Estimated by a model fitted to DFT

Within surrogate HSE06, one P atom in place of a host O atom with Ag at a site normally held by Y as its nearest neighbour in bixbyite Y2O3 (remark: shallow levels aren't counted) is found to have a transition level above valence band (+6/+5) of 0.31 eV.
The nearest-neighbour pair of Mg on the Mo sublattice and substitutional C on the S site in bulk 2H-MoS2 was studied in surrogate HSE06 (remark: shallow levels aren't counted), where its transition level above valence band (-1/-2) equals 0.9 eV.
Within estimated HSE06, a Li atom occupying a Si site next to a Zr_Si substitution in α-quartz SiO2 (remark: shallow levels aren't counted) is found to have a transition level above valence band (-2/-3) of 4.51 eV.
Within ML-predicted HSE06, La on Ga's site next to a vacancy of N in α-GaN (remark: shallow levels aren't counted) is found to have a +1/0 thermodynamic level (from VBM) of 2.77 eV.
Nb replacing a Ga atom paired with Sr in place of one Ga atom in zinc-blende GaAs was studied in ML-estimated HSE06 (remark: shallow levels aren't counted), where its energy of the 0/-1 transition above the valence band top equals 1.02 eV.
Within surrogate HSE06, an extra F atom between lattice sites immediately neighbouring the Na_C substitutional defect in 4H-SiC (remark: shallow levels aren't counted) is found to have a -2/-3 level, VBM-referenced of 2.93 eV.
A V_Zn vacancy next to interstitial Fe in zinc-blende ZnS was studied in surrogate HSE06 (remark: shallow levels aren't counted), where its ε(+2/+1) − E_V equals 0.32 eV.
The nearest-neighbour configuration of a single C atom replacing O and the S-on-O substitution in polar orthorhombic HfO2 was studied in ML-predicted HSE06 (remark: shallow levels aren't counted), where its energy of the +6/+4 transition above the valence band top equals 2.56 eV.
I substituting for S paired with a Sr atom occupying a W site in 2H-WS2 (P63/mmc) was studied in ML-estimated HSE06 (remark: shallow levels aren't counted), where its thermodynamic charge transition level (0/-1) from the valence band equals 0.36 eV.
Within ML-HSE06, a nearest-neighbor pair of an extra, interstitial Mn atom and a Ta_Zr substitution in monoclinic ZrO2 (remark: shallow levels aren't counted) is found to have an energy of the -1/-2 transition above the valence band top of 5.17 eV.
Sulfur at an oxygen site paired with silicon on the aluminum site in α-Al2O3 was studied in estimated HSE06 (remark: shallow levels aren't counted), where its +1/-1 ionization level above the VBM equals 6.7 eV.
A complex of a single Be vacancy and Cu at an interstitial site at nearest-neighbour separation in wurtzite BeO was studied in ML-HSE06 (remark: shallow levels aren't counted), where its (+1/0) level measured from the valence band maximum equals 1.77 eV.